According to ML-r²SCAN+rVV10 with HSE06 band edges, Im-3m Fe(100) on P63mc CdSe(10-10) (remark: this method failed a lab check) has an n-SBH of 0.0 eV. At the ML-r²SCAN+rVV10 with HSE06 band edges level, fcc Pt(100) deposited on rocksaline MgMoN2(10-10), coincidence cell 4 (remark: this method failed a lab check) shows an n-SBH of 1.6 eV. According to ML-r²SCAN+rVV10 with HSE06 band edges, Fm-3m YSe(100) on Fddd Sc2S3(001) (remark: this method failed a lab check) has an n-SBH of 0.1 eV. At the ML-r²SCAN+rVV10 with HSE06 band edges level, L12 Ni3Si(110) deposited on perovskite CaSnO3(001) (remark: this method failed a lab check) shows an n-SBH of 0.8 eV. At the ML-r²SCAN+rVV10 with HSE06 band edges level, monoclinic Ir4Si5(100) deposited on tetragonal HfO2(101) (remark: this method failed a lab check) shows an n-SBH of 2.0 eV. According to ML-r²SCAN+rVV10 with HSE06 band edges, Fm-3m HfN(100) on P63/mmc LaSeF(0001) (remark: this method failed a lab check) has an n-SBH of -0.3 eV. At the ML-r²SCAN+rVV10 with HSE06 band edges level, P63/mmc Ti2AlC(0001) on Fm-3m ZnO(100) (remark: this method failed a lab check) shows an n-SBH of -0.3 eV. According to ML-r²SCAN+rVV10 with HSE06 band edges, orthorhombic Pt3Ge2(001) deposited on hexagonal CdS(10-10) (remark: this method failed a lab check) has an n-SBH of 0.5 eV. At the ML-r²SCAN+rVV10 with HSE06 band edges level, Fm-3m TiN(100) on I-42d AgGaTe2(110) (remark: this method failed a lab check) shows an n-SBH of 0.6 eV. According to ML-r²SCAN+rVV10 with HSE06 band edges, Pa-3 CuS2(100) on Pnma SrHfO3(010) (remark: this method failed a lab check) has an n-SBH of 4.3 eV. At the ML-r²SCAN+rVV10 with HSE06 band edges level, Fm-3m ScSe(100) on I-42m Cu2ZnGeS4(001) (remark: this method failed a lab check) shows an n-SBH of 0.5 eV. According to ML-r²SCAN+rVV10 with HSE06 band edges, rock-salt TbTe(100) deposited on defect chalcopyrite ZnAl2Se4(100) (remark: this method failed a lab check; 4f levels left out) has an n-SBH of 0.7 eV. According to ML-r²SCAN+rVV10 with HSE06 band edges, trigonal TiSe2(0001) deposited on cubic C(110) (remark: this method failed a lab check) has an n-SBH of 3.7 eV. According to ML-r²SCAN+rVV10 with HSE06 band edges, rhombohedral Ni3C(10-14) deposited on columbite CaNb2O6(100), coincidence cell 2 (remark: this method failed a lab check) has an n-SBH of 1.6 eV. According to ML-r²SCAN+rVV10 with HSE06 band edges, B2 TiTc(100) deposited on tetragonal Si3Ge(112) [diamond structure (110)] (remark: this method failed a lab check) has an n-SBH of 0.4 eV. According to ML-r²SCAN+rVV10 with HSE06 band edges, Pnma NiSi(011) on I41/amd TiO2(112) (remark: this method failed a lab check) has an n-SBH of 0.2 eV. At the ML-r²SCAN+rVV10 with HSE06 band edges level, AuCu3-type TmIn3(111) deposited on tetragonal ZnGeP2(110) (remark: this method failed a lab check; 4f levels left out) shows an n-SBH of 1.1 eV. According to ML-r²SCAN+rVV10 with HSE06 band edges, fcc Cu(110) deposited on cubic NaBr(100) (remark: this method failed a lab check) has an n-SBH of 1.7 eV. At the ML-r²SCAN+rVV10 with HSE06 band edges level, Pm-3m RuAl(100) on P-3m1 Hf2N2S(01-11), fit 3 (remark: this method failed a lab check) shows an n-SBH of 0.5 eV. At the ML-r²SCAN+rVV10 with HSE06 band edges level, Pu2C3-type Y2C3(100) deposited on orthorhombic OsP2(101) (remark: this method failed a lab check) shows an n-SBH of 0.7 eV. At the ML-r²SCAN+rVV10 with HSE06 band edges level, Pm-3m LaB6(111) on R-3m MgCN2(01-12) (remark: this method failed a lab check) shows an n-SBH of 2.2 eV. At the ML-r²SCAN+rVV10 with HSE06 band edges level, α2-Ti3Al(10-10) deposited on monoclinic VS4(010) (remark: this method failed a lab check) shows an n-SBH of 1.0 eV. According to ML-r²SCAN+rVV10 with HSE06 band edges, WC-type ZrTe(10-11) deposited on monoclinic Y2SiO5(20-1) (remark: this method failed a lab check) has an n-SBH of 1.4 eV. At the ML-r²SCAN+rVV10 with HSE06 band edges level, B2 PrMg(100) deposited on cubic HfO2(111), coincidence cell 2 (remark: this method failed a lab check; 4f levels left out) shows an n-SBH of 0.8 eV. According to ML-r²SCAN+rVV10 with HSE06 band edges, hexagonal NiAs(10-10) deposited on orthorhombic MgSiN2(010) (remark: this method failed a lab check) has an n-SBH of 3.0 eV. According to ML-r²SCAN+rVV10 with HSE06 band edges, P-62m Pd2Ge(10-10) on F-43m AlP(110), fit 3 (remark: this method failed a lab check) has an n-SBH of 0.9 eV. According to ML-r²SCAN+rVV10 with HSE06 band edges, hexagonal Zn(0001) deposited on ferroelectric orthorhombic HfO2(100) (remark: this method failed a lab check) has an n-SBH of 1.3 eV. According to ML-r²SCAN+rVV10 with HSE06 band edges, orthorhombic Co2Si(001) deposited on orthorhombic Y3TaO7(010) (remark: this method failed a lab check) has an n-SBH of 1.9 eV. At the ML-r²SCAN+rVV10 with HSE06 band edges level, tetragonal CoSn2(101) deposited on tetragonal InGaP2(100) [zincblende (110)] (remark: this method failed a lab check) shows an n-SBH of 0.9 eV. At the ML-r²SCAN+rVV10 with HSE06 band edges level, cubic RuAl(100) deposited on trirutile Bi2MgO6(110) (remark: this method failed a lab check) shows an n-SBH of -1.0 eV. At the ML-r²SCAN+rVV10 with HSE06 band edges level, cubic VH2(111) deposited on vacancy-ordered double perovskite Cs2ZrCl6(111) (remark: this method failed a lab check) shows an n-SBH of 1.2 eV. At the ML-r²SCAN+rVV10 with HSE06 band edges level, tetragonal TiAl(101) deposited on orthorhombic BiVO4(010) (remark: this method failed a lab check) shows an n-SBH of 0.4 eV.